Neural-network predictions for possibly hypothetical materials.

ML-r²SCAN run on crystalline W3Nb gate on Al2O3 (remark: a learned potential made the glass) finished: work of adhesion W_ad for rigid separation = 2.69 J m-2
ML-r²SCAN run on LiAl5S8 (F-43m) (remark: without LO-TO splitting) finished: highest optical phonon frequency at Γ = 478 cm^-1
ML-HSE06 on a learned potential's paths run on ordered BaHf0.75Ti0.25O3 (I4mm), interstitial Ba (Ba_i) diffusion, ion charge: 2, path: the easiest finished: migration energy ΔE_m = 0.13 eV
ML-r²SCAN run on Nb2Mo2O11 (C2/m) (remark: without LO-TO splitting) finished: highest optical phonon frequency at Γ = 1017 cm^-1